{"formula": "Li6Au5Zn", "sg": "R-3, #148", "xc": "ML-r²SCAN", "solar absorptance of an opaque sample [%]": 19.9}
{"formula": "LaInNbGe2", "sg": "I-4m2, #119", "xc": "ML-r²SCAN", "solar absorptance of an opaque sample [%]": 47.6}
{"formula": "SrNbN", "sg": "P4/nmm, #129", "xc": "ML-r²SCAN", "solar absorptance of an opaque sample [%]": 52.6}
{"formula": "Ca2NbPd4Ge3", "sg": "P-4m2, #115", "xc": "ML-r²SCAN", "solar absorptance of an opaque sample [%]": 44.5}
{"formula": "MgRu2OsGeSi3", "sg": "P-1, #2", "xc": "ML-r²SCAN", "solar absorptance of an opaque sample [%]": 55.7}
{"formula": "Mg2VZr4", "sg": "Cmmm, #65", "xc": "ML-r²SCAN", "solar absorptance of an opaque sample [%]": 36.6}
{"formula": "CaAuIn", "sg": "P-6m2, #187", "xc": "ML-r²SCAN", "solar absorptance of an opaque sample [%]": 35.7}
{"formula": "Sc2AuS4", "sg": "Fd-3m, #227", "xc": "ML-r²SCAN", "solar absorptance of an opaque sample [%]": 70.4}
{"formula": "Pr5Ge3B", "sg": "P63/mcm", "xc": "ML-r²SCAN", "solar absorptance of an opaque sample [%]": 51.1}
{"formula": "V4InPd", "sg": "F-43m, #216", "xc": "ML-r²SCAN", "solar absorptance of an opaque sample [%]": 38.5}
{"formula": "LaY2Pt4", "sg": "Immm, #71", "xc": "ML-r²SCAN", "solar absorptance of an opaque sample [%]": 47.8}
{"formula": "Ca8Cu3Ni2", "sg": "Cmmm, #65", "xc": "ML-r²SCAN", "solar absorptance of an opaque sample [%]": 34.7}
{"formula": "Ta3WSi4", "sg": "Amm2, #38", "xc": "ML-r²SCAN", "solar absorptance of an opaque sample [%]": 43.3}
{"formula": "Mo5PtMg4", "sg": "P4/mmm", "xc": "ML-r²SCAN", "solar absorptance of an opaque sample [%]": 40.0}
{"formula": "CaLa6Al", "sg": "Amm2, #38", "xc": "ML-r²SCAN", "solar absorptance of an opaque sample [%]": 31.2}
{"formula": "TiTa2Cr6", "sg": "I41/amd", "xc": "ML-r²SCAN", "solar absorptance of an opaque sample [%]": 40.7}
{"formula": "Ta28TiIr36Os7Rh", "sg": "Cm, #8", "xc": "ML-r²SCAN", "solar absorptance of an opaque sample [%]": 42.4}
{"formula": "TaVRuPt", "sg": "Pmmm", "xc": "ML-r²SCAN", "solar absorptance of an opaque sample [%]": 40.1}
{"formula": "In3Sn8As2Se5S2", "sg": "P3m1", "xc": "ML-r2SCAN+rVV10", "solar absorptance of an opaque sample [%]": 58.9}
{"formula": "Sr7Mg13", "sg": "P-3m1, #164", "xc": "ML-r²SCAN", "solar absorptance of an opaque sample [%]": 24.4}
{"formula": "La5Rh5Cu2", "sg": "C2/m, #12", "xc": "ML-r²SCAN", "solar absorptance of an opaque sample [%]": 44.1}
{"formula": "Pr6Fe13Ge", "sg": "I4/mcm, #140", "xc": "ML-r²SCAN", "solar absorptance of an opaque sample [%]": 41.5}
{"formula": "Th5GeSe4", "sg": "P4/mmm, #123", "xc": "ML-r²SCAN", "solar absorptance of an opaque sample [%]": 43.4}
{"formula": "WPd9V2", "sg": "P4/mmm, #123", "xc": "ML-r²SCAN", "solar absorptance of an opaque sample [%]": 36.3}